# Output of a DFT surrogate for known or invented materials

With ML-r2SCAN+rVV10 shifted to the HSE06 gap, we obtain for C12H8La2N4O14 (C2/c) an efficiency of an ideal solar cell 0.5 μm thick by direct absorption of 0.0 %.